* Ti₂HfCa₃N₆ (C2/m), temp. 300 K: ML-DFT (r2SCAN) phonon frequency at which cumulative κ_lat reaches 50% of the total 96 cm⁻¹
* UBaRb₂Se₄ (P2/m), temp. 300 K: ML-r2SCAN+rVV10 phonon frequency at which cumulative κ_lat reaches 50% of the total 38.0 cm⁻¹